{"compound": "La4Ta3Mn3Cu2Ge8", "space_group": "P-4m2", "method": "ML-r2SCAN", "shear modulus G [GPa]": 59}
{"compound": "La2Tl3B5O20", "space_group": "P6_3/mmc", "method": "ML-r²SCAN and HSE06", "electronic dielectric constant": 3.26}
{"compound": "amorphous SiO2/HfO2 with a mixed-oxide dipole layer (50% Li, 50% Yb)", "method": "ML-r2SCAN", "remark": "a learned potential made the glass; this method failed a lab check; the HfO2 is largely crystalline", "shift in threshold voltage [V]": -0.653}
{"compound": "NaV(SO4)F2", "space_group": "P2_1/c", "method": "ML-r²SCAN+U", "B0 [GPa]": 47.2}